Machine-learning estimates for possibly hypothetical materials

Within an ML model of the study of adsorption in HSE06 (starting from r2SCAN's structures), the Ti₃FeCo₂ (2 1 1) surface (#123) is found to have an adsorption energy of CO by HSE06 of -2.79 eV.
the lanthanum monotelluride (1 0 0) surface (#225) was studied in ML-r2SCAN, where its adsorption energy of O by r2SCAN equals -1.39 eV.
the La₄Co₂Ga₅ (0 0 1) surface (#38) was studied in an ML model of the study of adsorption in HSE06 (starting from r2SCAN+rVV10's structures), where its adsorption energy of S by HSE06 equals -2.79 eV.
Within ML-r2SCAN, the (130) surface of Ir3Ge2 (Cmcm) is found to have an adsorption energy of H2O by r2SCAN of -0.61 eV.
Within ML-RPBE, the Ti₄CN (1 1 0) surface (#1) is found to have an adsorption energy of CH3 by RPBE of -0.37 eV.
the HoAl₂ (0 1 0) surface (#65) was studied in ML-RPBE, where its adsorption energy of N by RPBE equals -1.23 eV.
Within ML-RPBE, the face-centered cubic gold (3 3 1) surface is found to have an adsorption energy of CO by RPBE of -0.15 eV.
Within an ML model of the study of adsorption in HSE06 (starting from r2SCAN's structures), the Sn₃Hg (1 1 4) surface (#139) is found to have an adsorption energy of H by HSE06 of 0.36 eV.
The (11-20) surface of Ru3Se4 (P63/m) was studied in ML-RPBE, where its adsorption energy of O by RPBE equals 0.93 eV.
the YCu₅ (10-10) surface (#191) was studied in ML-r2SCAN, where its adsorption energy of S by r2SCAN equals -3.24 eV.
The (100) surface of NaTmGe (Pnma) was studied in an ML model of the study of adsorption in HSE06+D4 (starting from r2SCAN's structures), where its adsorption energy of OH by HSE06+D4 equals -1.61 eV.
the Ba₂CoO₄ (0 0 1) surface (#14) was studied in ML-BEEF-vdW, on RPBE's structures, where its adsorption energy of H by BEEF-vdW equals -1.04 eV.
the RhIn₂ (1 1 1) surface (#225) was studied in ML-RPBE, where its adsorption energy of N by RPBE equals 1.63 eV.
the Y₃Pd₂Ga (0 0 1) surface (#123) was studied in ML-RPBE, where its adsorption energy of CH3 by RPBE equals 0.41 eV.
Within ML-r2SCAN, the HfTaN₂ (10-14) surface (#166) is found to have an adsorption energy of O by r2SCAN of -1.49 eV.
the Ca₄Sn₂N (0 0 1) surface (#141) was studied in an ML model of the study of adsorption in HSE06 (starting from r2SCAN's structures), where its adsorption energy of OH by HSE06 equals -1.39 eV.
the Ba₃Ta₃O₈ (0 0 1) surface (#63) was studied in ML-RPBE, where its adsorption energy of O by RPBE equals -1.58 eV.
Within ML-RPBE, the Er₂FePd₃ (10-12) surface (#194) is found to have an adsorption energy of H by RPBE of -0.60 eV.
the Ni₈PdMn₃Ir₄O₃₂ (2 1 0) surface (#3) was studied in an ML model of the study of adsorption in HSE06+D4 (starting from r2SCAN+rVV10's structures), where its adsorption energy of S by HSE06+D4 equals -0.59 eV.
Within an ML model of the study of adsorption in HSE06 (starting from r2SCAN's structures), the LiAl₃ (1 1 2) surface (#139) is found to have an adsorption energy of CO by HSE06 of -0.65 eV.
Within ML-RPBE, the Mn₄Al₂GaCoPt (0 1 1) surface (#19) is found to have an adsorption energy of H by RPBE of -0.46 eV.
Within an ML model of the study of adsorption in HSE06+D4 (starting from r2SCAN's structures), the BeSiP₂ (1 0 0) surface (#115) is found to have an adsorption energy of H by HSE06+D4 of -0.55 eV.
the LiCu₃S₂ (1 1 0) surface (#72) was studied in ML-RPBE, where its adsorption energy of C by RPBE equals 4.56 eV.
the MgSn₂ (1 1 2) surface (#141) was studied in an ML model of the study of adsorption in HSE06 (starting from r2SCAN's structures), where its adsorption energy of S by HSE06 equals -0.86 eV.